Task: estimate the ML-r2SCAN result for a neutral B vacancy defect in LaRh$_2$Zr$_2$B [P4/mmm] (in the boron-rich limit).
Answer: net moment change 0.0 Bohr magnetons

Task: estimate the ML-r2SCAN result for a neutral Ta vacancy defect in TaCu [Fm$\bar{3}$m] (in the tantalum-rich limit).
Answer: net moment change 0.0 Bohr magnetons

Q: What does ML-r2SCAN give for a neutral Ag vacancy defect in Ag$_6$ScSn$_2$ [C2/c] (in the silver-rich limit)?
A: The net moment change is 0.0 Bohr magnetons.

Q: What does ML-r2SCAN give for a neutral Nb vacancy defect in BaNb$_2$ [C2/c] (in the niobium-rich limit)?
A: The net moment change is 0.0 Bohr magnetons.

Q: What does ML-r2SCAN give for a neutral Zr vacancy defect in Sr$_2$Zr$_5$PtO$_7$ [I4/m] (in the zirconium-rich limit)?
A: The net moment change is 0.0 Bohr magnetons.

Task: estimate the ML-r2SCAN+rVV10 result for a neutral O vacancy defect in TiMgO$_3$ [R$\bar{3}$] (in the oxygen-rich limit).
Answer: net moment change 0.0 Bohr magnetons

Task: estimate the ML-r2SCAN result for a neutral Sc vacancy defect in ScPd$_6$As [P4/mmm] (in the scandium-rich limit).
Answer: net moment change 0.0 Bohr magnetons

Q: What does ML-r2SCAN give for a neutral Bi vacancy defect in Sr$_8$YBi$_3$O$_{14}$ [I$\bar{4}$2d] (in the bismuth-rich limit)?
A: The net moment change is 1.0 Bohr magnetons.

Q: What does ML-r2SCAN give for a neutral S vacancy in Ge3S [P42/nbc] (S-rich)?
A: The net moment change is 0.0 Bohr magnetons.

Q: What does ML-r2SCAN give for a neutral Sn vacancy defect in Ca$_4$SnBi$_4$ [P3m1] (in the tin-rich limit)?
A: The net moment change is 0.0 Bohr magnetons.

Task: estimate the ML-r2SCAN result for a neutral Se vacancy in KAgSe [P4/nmm] (Se-rich).
Answer: net moment change 0.0 Bohr magnetons

Task: estimate the ML-r2SCAN result for a neutral Fe vacancy defect in Fe$_2$Zn$_3$Si$_3$ [P2$_1$/c] (in the iron-rich limit).
Answer: net moment change 0.8 Bohr magnetons

Q: What does ML-r2SCAN give for a neutral Ag vacancy defect in Ni$_2$Ag$_3$ [P$\bar{3}$m1] (in the silver-rich limit)?
A: The net moment change is 0.1 Bohr magnetons.

Task: estimate the ML-r2SCAN+rVV10 result for a neutral H vacancy defect in α-iodic acid (in the hydrogen-rich limit).
Answer: net moment change 1.1 Bohr magnetons

Task: estimate the ML-r2SCAN result for a neutral Sc vacancy in AuSc6O12 [R-3] (Sc-rich).
Answer: net moment change -1.2 Bohr magnetons

Task: estimate the ML-r2SCAN result for a neutral Cr vacancy defect in CrPd$_3$ [Pm$\bar{3}$m] (in the chromium-rich limit).
Answer: net moment change 3.6 Bohr magnetons

Q: What does ML-r2SCAN give for a neutral B vacancy in Ba3Sn2B6O16 [P2/c] (B-rich)?
A: The net moment change is 1.0 Bohr magnetons.

Q: What does ML-r2SCAN give for a neutral Cl vacancy defect in CaNbCl$_7$ [P2$_1$/m] (in the chlorine-rich limit)?
A: The net moment change is 1.0 Bohr magnetons.

Task: estimate the ML-r2SCAN result for a neutral O vacancy defect in Hf$_2$InO [P4/mmm] (in the oxygen-rich limit).
Answer: net moment change 0.0 Bohr magnetons

Q: What does ML-r2SCAN give for a neutral O vacancy defect in Sr$_3$Gd$_2$W$_3$O$_{15}$ [Cmm2] (in the oxygen-rich limit)?
A: The net moment change is 0.0 Bohr magnetons.

Q: What does ML-r2SCAN give for a neutral Ta vacancy defect in Ta$_5$Nb$_5$N$_{12}$ [Immm] (in the tantalum-rich limit)?
A: The net moment change is 0.0 Bohr magnetons.

Task: estimate the ML-r2SCAN result for a neutral Cs vacancy in CsSbO2F2 [Pnma] (Cs-rich).
Answer: net moment change 1.0 Bohr magnetons

Q: What does ML-r2SCAN give for a neutral O vacancy defect in Li$_3$AsO$_4$ (trilithium arsenate) [P$\bar{4}$3n] (in the oxygen-rich limit)?
A: The net moment change is 0.0 Bohr magnetons.

Task: estimate the ML-r2SCAN result for a neutral Si vacancy defect in Ag$_2$ZnSiSe$_4$ [Pmn2$_1$] (in the silicon-rich limit).
Answer: net moment change 0.0 Bohr magnetons